Estimated by a model fitted to DFT

Q: What does ML-predicted r2SCAN+rVV10 give for Zr(0001) on HfN(001) (rock salt structure) (remark: this method has passed no lab check, and failed one on pairs that react)?
A: The W_sep is 3.38 J m⁻².

Task: estimate the ML-predicted r2SCAN+rVV10 result for the TiSi2 (010) [Fddd]/BaMoO3 (111) interface.
Answer: W_sep 2.83 J m⁻²

Q: What does ML-predicted r2SCAN+rVV10 give for the Rb2PtC2 (10-10)/BaSnF6 (10-10) interface?
A: The W_sep is 0.42 J m⁻².

Task: estimate the ML-predicted r2SCAN+rVV10 result for the Ni2In3 (10-10)/Ho (10-10) interface.
Answer: W_sep 3.07 J m⁻²

Task: estimate the ML-predicted r2SCAN+rVV10 result for the Sn (100)/hexagonal CuAlO2 (11-20) interface (remark: this method failed a lab check: work of separation).
Answer: W_sep 0.63 J m⁻²

Task: estimate the ML-predicted r2SCAN+rVV10 result for the Ir2Si (010)/Ti5Te4 (100) interface.
Answer: W_sep 1.36 J m⁻²

Task: estimate the ML-predicted r2SCAN+rVV10 result for the rhombohedral BaTiO3 (11-20)/MgMoN2 (10-12) interface.
Answer: W_sep 1.1 J m⁻²

Task: estimate the ML-predicted r2SCAN+rVV10 result for the Ru (10-10)/BaTe2 (100) interface (remark: this method failed a lab check: work of separation).
Answer: W_sep 2.2 J m⁻²

Q: What does ML-predicted r2SCAN+rVV10 give for P4/mmm SrNb4O6(001) on P42/mnm MgSb2O6(100) (remark: this method failed a lab check: work of separation)?
A: The W_sep is 2.1 J m⁻².

Task: estimate the ML-predicted r2SCAN+rVV10 result for the NiGe (101)/Cu (100) interface.
Answer: W_sep 2.93 J m⁻²

Q: What does ML-predicted r2SCAN+rVV10 give for I4/mcm TiSb2(101) on P21/c LaVO4(010) (remark: this method failed a lab check: work of separation)?
A: The W_sep is 0.93 J m⁻².

Q: What does ML-predicted r2SCAN+rVV10 give for the TbMg (111)/Ge (111) interface (remark: this method failed a lab check: work of separation)?
A: The W_sep is 2.52 J m⁻².

Task: estimate the ML-predicted r2SCAN+rVV10 result for the BiF3 (010)/BaAl2Te4 (100) interface.
Answer: W_sep 0.41 J m⁻²

Q: What does ML-predicted r2SCAN+rVV10 give for the fcc Co (110)/Sr3GeO (100) interface (remark: this method failed a lab check: work of separation)?
A: The W_sep is 1.57 J m⁻².

Task: estimate the ML-predicted r2SCAN+rVV10 result for the Nb3Ge (100)/Mo (100) interface.
Answer: W_sep 5.08 J m⁻²

Q: What does ML-predicted r2SCAN+rVV10 give for P63/mmc RhTe(10-10) on P63/mmc MoSe2(0001) (remark: this method failed a lab check: work of separation)?
A: The W_sep is 0.31 J m⁻².

Task: estimate the ML-predicted r2SCAN+rVV10 result for the V6C5 (0001)/BaMoO3 (111) interface.
Answer: W_sep 3.63 J m⁻²

Task: estimate the ML-predicted r2SCAN+rVV10 result for the ZnF2 (100)/Ag2GeO3 (010) interface.
Answer: W_sep 1.11 J m⁻²

Task: estimate the ML-predicted r2SCAN+rVV10 result for the ZrRu (100)/ZrB2 (11-20) interface.
Answer: W_sep 4.74 J m⁻²

Task: estimate the ML-predicted r2SCAN+rVV10 result for the LaTe (100)/PbSe (100) interface (remark: this method failed a lab check: work of separation).
Answer: W_sep 1.2 J m⁻²

Task: estimate the ML-predicted r2SCAN+rVV10 result for the Cs2TeCl6 (110)/CuAlTe2 (110) interface.
Answer: W_sep 0.41 J m⁻²

Task: estimate the ML-predicted r2SCAN+rVV10 result for the Ni2Ge (100)/WO3 (001) interface (remark: this method failed a lab check: work of separation).
Answer: W_sep 0.85 J m⁻²

Q: What does ML-predicted r2SCAN+rVV10 give for the CoAl (100)/Ti3Al (0001) interface?
A: The W_sep is 5.73 J m⁻².

Q: What does ML-predicted r2SCAN+rVV10 give for the Tc (0001)/B13C2 (01-15) interface?
A: The W_sep is 4.47 J m⁻².

Q: What does ML-predicted r2SCAN+rVV10 give for the B-terminated AlB2 (0001)–K (110) interface (remark: this method has passed no lab check, and failed one on pairs that react)?
A: The W_sep is 1.51 J m⁻².

Q: What does ML-predicted r2SCAN+rVV10 give for the Pd (110)/Pr2O2Se (01-11) interface (remark: this method failed a lab check: work of separation)?
A: The W_sep is 1.78 J m⁻².

Q: What does ML-predicted r2SCAN+rVV10 give for the BaNb4O6 (001)/CdTe (100) interface (remark: this method failed a lab check: work of separation)?
A: The W_sep is 0.73 J m⁻².

Task: estimate the ML-predicted r2SCAN+rVV10 result for the Ta2B (101)/ZrGe2 (001) interface.
Answer: W_sep 3.44 J m⁻²

Task: estimate the ML-predicted r2SCAN+rVV10 result for the Ti3AlC (100)/CoPt (001) interface.
Answer: W_sep 4.76 J m⁻²

Q: What does ML-predicted r2SCAN+rVV10 give for Fm-3m AgCl(100) on Fm-3m KF(100)?
A: The W_sep is 0.42 J m⁻².

Task: estimate the ML-predicted r2SCAN+rVV10 result for the YZn (100)/NaLuS2 (0001) interface (remark: this method failed a lab check: work of separation).
Answer: W_sep 0.65 J m⁻²

Q: What does ML-predicted r2SCAN+rVV10 give for the VIr3 (111)/Ir3Si (101) interface?
A: The W_sep is 5.68 J m⁻².